| crystal | method | remark | result |
|---|---|---|---|
| film of cubic BaF2 (111) on trigonal Tm2O2S (0001), fit 2 | ML-r2SCAN+rVV10 with HSE06 band edges | 4f levels left out | hole barrier from BaF2 into Tm2O2S -4.27 eV |
| I-42d ZnSnAs2(101) on P63mc BeO(10-10) | ML-r2SCAN+rVV10 with HSE06 band edges | - | hole barrier from ZnSnAs2 into BeO 3.91 eV |
| film of tetragonal ZrO2 (100) on rock-salt MgO (100) | ML-r2SCAN+rVV10 with HSE06 band edges | - | hole barrier from ZrO2 into MgO -0.21 eV |
| film of tetragonal Ba2SnO4 (001) on hexagonal ZnO (11-20), fit 2 | ML-r2SCAN+rVV10 with HSE06 band edges | - | hole barrier from Ba2SnO4 into ZnO -0.57 eV |